Estimated by a model fitted to DFT

## Ru-ended ruthenium monosilicide (111) with a cobalt aluminide (110) overlayer
ML-r²SCAN+rVV10 results
remark: this method has passed no lab check, and failed one on pairs that react
work of separation: 3.58 J/m²

## tetragonal dimolybdenum boride (001) on defect chalcopyrite zinc indium telluride (100)
ML-r²SCAN+rVV10 results
remark: this method failed a lab check: work of separation
work of separation: 2.06 J/m²